monoclinic Sr3Te2As4 [C2/c], indium on the arsenic site, at the allowed chemical potentials that minimize its formation energy; ML-r²SCAN+rVV10 with HSE06 band edges (remark: further charges may be stable); formation energy with Fermi level in mid gap: 1.40 eV
monoclinic CdZn2S3 [Cc], bromine on the sulfur site; ML-HSE06 (remark: further charges may be stable); transition level above valence band (+1/0): 2.84 eV
orthorhombic Na2PdS2 [Cmc2_1], temp. 300 K; ML-r2SCAN; isotopically pure lattice thermal conductivity: 2.58 W/(m K)
monoclinic DyTeI [P2/c]; ML-r²SCAN+rVV10; electron effective mass: 0.70 m_e
amorphous Sb81Y19 oxynitride with 22% N; ML-r2SCAN (remark: a learned potential made the glass); formation energy: -1.69 eV/atom
amorphous niobium magnesium boron oxide (Nb0.55Mg0.27B0.18O1.915); ML-r²SCAN+rVV10 (remark: a learned potential made the glass); density: 4.02 g/cm³
tetragonal PrSePO [P4/nmm], (112) face; ML-r2SCAN; surface energy: 0.51 J/m2
Ba0.5Pb0.5ZrO3/Sr0.5Pb0.5HfO3 on Sr0.5Pb0.5ZrO3(001); an ML model of a dielectric-dependent hybrid + SOC (remark: this method failed a lab check); electron barrier from the first layer into the second: 0.13 eV
Gd3VO7 [C2221], (310) surface; ML-r2SCAN; surface energy: 0.90 J/m2
monoclinic Pd5Te4 [C2/m]; ML-r2SCAN; formation energy: -0.30 eV/atom
orthorhombic SrLaCu [Pmma], (210) face; an ML model of the study of adsorption in HSE06+D4 (starting from r²SCAN+rVV10's structures); adsorption energy of H by HSE06+D4: -0.92 eV
amorphous silicon lanthanum titanium oxide (Si0.6La0.31Ti0.09O1.845); ML-r2SCAN (remark: a learned potential made the glass); formation energy: -3.20 eV/atom
tetragonal ordered Mg0.25Zn0.75Se [P-4m2], neutral selenium vacancy, in the selenium-rich limit; ML-r²SCAN+rVV10; formation energy: 3.98 eV
cubic ordered Cd0.125Mg0.875Se [F-43m]; ML-r2SCAN; mean linear thermal expansion at 300 K: 5.4 ppm/K
tetragonal MgZnNi10S2 [I4/mmm]; ML-r2SCAN; plasma frequency: 2.41 eV
trigonal B2O3(01-11) on top of cubic YPt3(111); ML-r²SCAN+rVV10 (remark: this method failed a lab check); work of separation: 0.95 J/m²